ML estimates for possibly hypothetical materials (not first-principles results)

| Formula | Space group | System | Functional | Remark | Result |
|---|---|---|---|---|---|
| zinc sulfide | F-43m, #216 | chlorine-for-sulfur substitution, in the growth regime where the defect forms most readily | ML-r²SCAN with HSE06 band edges | further charges may be stable | formation energy E_f of the defect with charge 0 for a Fermi level at the top of the valence band 1.9 eV |
| Mg2SnO4 | C2/m | - | ML-r2SCAN | - | F_vib(200 K) 65 meV/atom |